Machine-learning estimates, not calculations

Formula	Space group	Case	Functional	Complex binding energy (energy cost of separating the pair) for Fermi level at the host's own trapped hole's level [eV]
monoclinic ZrO2	P21/c	Nb on Zr's site next to interstitial Ni	ML-HSE	-0.46